Predictions of a model fitted to DFT for real and hypothetical materials:

amorphous Te41Y32Al27 oxide; ML-r²SCAN+rVV10 (remark: a learned potential made the glass); energy of formation -2.5 eV per atom
K₂MgCl₂Br₂ in I4/mmm, no. 139; ML-DFT-r2SCAN; K_0 21 GPa
amorphous Ge₂₃As₁₀Te₃₁Se₃₆; ML-r²SCAN+D3 (remark: a learned potential made the glass); ΔE_f 0.0 eV per atom
Ag₂Fe₃Ga₄ in Fmmm, no. 69; ML-DFT-r2SCAN; ω_p 4.5 eV
C7H9F3AlN in P-1; ML-r²SCAN+rVV10; effective mass of electrons 5 m_0
KTb2CuSe4 in Cmcm; ML-r²SCANh (remark: 4f levels left out); predicted electronic band gap 1.7 eV
NiAl(110)/corundum-structured Ga₂O₃(011̄2); ML-r²SCAN+rVV10 with HSE06 band edges; Schottky barrier Φ_n 0.9 eV
Sn in I41/amd, dilute Nb solute; ML-DFT-r2SCAN; solution enthalpy referenced to the pure solute element 1.6 eV
InGaP₂(110) covered by ZrB₁₂; ML-DFT-r2SCAN; interfacial energy 1.5 J/m2
GaP₀.₉₃₇₅As₀.₀₆₂₅/In₀.₅Al₀.₄₃₇₅Ga₀.₀₆₂₅P heterojunction (substrate: GaAs₀.₁₈₇₅P₀.₈₁₂₅(001)); ML-HSE06 with spin–orbit coupling (remark: this method failed a lab check); barrier height for holes going from GaAs₀.₀₆₂₅P₀.₉₃₇₅ to In₀.₅Al₀.₄₃₇₅Ga₀.₀₆₂₅P 0.1 eV
MgCdTe₂ in R3m, no. 160, (112̄0) face; an ML model of the study of adsorption in HSE06 (starting from r²SCAN+rVV10's structures); E_ads of CO (HSE06) -0.4 eV
Y2CTe in P63/mmc, (10-12) surface; ML-RPBE; RPBE adsorption energy of S -2.6 eV
Ge₄HBr₂NO₂ in P2₁/c, no. 14; ML-r²SCAN+rVV10; ΔE_f -0.7 eV per atom
β-Ga₁.₂₅Al₀.₇₅O₃/β-Ga₀.₇₅Al₁.₂₅O₃ heterojunction (substrate: β-Al₁.₂₅In₀.₂₅Ga₀.₅O₃(001)); an ML model of a dielectric-dependent hybrid with spin–orbit coupling (remark: this method failed a lab check); barrier height for holes going from β-Al₀.₇₅Ga₁.₂₅O₃ to β-Al₁.₂₅Ga₀.₇₅O₃ 0.1 eV
amorphous Ti₀.₆₈Te₀.₂₆Al₀.₀₆O₁.₀₉N₀.₅₈₇; an ML model of a learned potential; specific mass 4.6 g/cc
P-4m2 AlInAs2(001) [zincblende (100)] on I-42d CuGaSe2(110); ML-r²SCAN+rVV10 with HSE06 band edges; barrier height for holes going from AlInAs₂ to CuGaSe₂ 0.1 eV
Tb₂BiBr₃Cl₂ in P1̄, no. 2; ML-r²SCAN+rVV10; hole effective mass 1.1 m_0
Hf₂VSe₄ in C2/m, no. 12; ML-DFT-HSE06; predicted electronic band gap 0.0 eV
CdSe/Ga₀.₅In₀.₅As heterojunction (substrate: ZnTe(001)); ML-HSE06 with spin–orbit coupling (remark: this method failed a lab check); barrier height for electrons going from CdSe to In₀.₅Ga₀.₅As -0.1 eV
Ti(PuO₃)₂ in P2₁/c, no. 14; ML-DFT-r2SCAN; clamped-ion dielectric permittivity ε(∞) 6.3
Cmcm CaPtO3(110) on P63/mmc MoTe2(0001); ML-r²SCAN+rVV10 with HSE06 band edges; barrier height for holes going from CaPtO₃ to MoTe₂ -0.6 eV
BaSrRhP in Amm2, no. 38; ML-DFT-r2SCAN; ω_p 0.8 eV
ScAu₆ in Cmcm, no. 63; ML-DFT-r2SCAN (remark: without LO-TO splitting); highest optical phonon frequency at Γ 207 cm-1
B₅O₃N₃ in Cc, no. 9; ML-DFT-r2SCAN; predicted electronic band gap 5.0 eV